Neural-network predictions (not first-principles results).

crystal; symmetry; case; functional; electron band mass [mₑ]
ZrTi7Be8Te3Se21; Cm, monoclinic; -; ML-r2SCAN; 1.35
CaPb3S4; Pm-3m; -; ML-r²SCAN+rVV10; 0.177
MgBi2Se4; R-3m, rhombohedral; -; ML-r²SCAN+rVV10; 0.234
Ag2MgSnS4; I-42m, tetragonal; -; ML-r²SCAN, without spin-orbit coupling, over all directions; 0.213
Fr2UBr5Cl; I4mm, tetragonal; -; ML-r²SCAN+U; 13.9
Bi15YZr8O40; P1, triclinic; -; ML-r²SCAN, without spin-orbit coupling, over all directions; 0.57
CsAgSnBr4; P21/m, monoclinic; -; ML-r²SCAN+rVV10; 0.77
Fe2MgAsO6; R-3; -; ML-r²SCAN+U; 6.2
ScBi13H11C13Cl2O25; P-1, triclinic; -; ML-r²SCAN+rVV10; 1.49
BaCo3O6; C2/m, monoclinic; -; ML-r²SCAN+U; 7.0
HfSn2P4O15; Fdd2; -; ML-r²SCAN+rVV10; 2.30
BaBeSiSe4; Ama2, orthorhombic; -; ML-r²SCAN+rVV10; 0.55
ZrMgO4; P2/c, monoclinic; carriers: electrons; ML-HSE06 with spin-orbit coupling where it matters; 1.58
Fr2SrMg2Te4; C2/m, monoclinic; -; ML-r²SCAN+rVV10; 0.35
C14H14ClN3O; P-1; -; ML-r²SCAN+rVV10; 6.4
SrCu2(BO3)2; P2/m, monoclinic; -; ML-r2SCAN; 6.6
Ba3SrNp2O9; P-1, triclinic; -; ML-r²SCAN+U; 22.7
Pu2VCl8; C2/m; -; ML-r²SCAN+U+rVV10; 25.0
Gd2ThFe3Ag6O12; P21, monoclinic; -; ML-r²SCAN+U; 2.19
AgFeO(SeO3); P-1, triclinic; -; ML-r²SCAN+U; 13.2
ordered KBr0.2Cl0.8; P63cm, hexagonal; -; ML-r²SCAN+rVV10; 0.47
RbAcSiO4; P21/m, monoclinic; -; ML-r2SCAN; 0.47
Rb3AlSb2; Ibam, orthorhombic; -; ML-r²SCAN+rVV10; 0.221
UC10N2H10I4; C2/m, monoclinic; -; ML-r²SCAN+rVV10; 25.3